Predictions of a model fitted to DFT for real and hypothetical materials (not simulated directly).

Formula, Space group, System, Functional, Surface energy [J/m²]
Ti3WMo2B4, Amm2, (011) surface, ML-r2SCAN, 3.43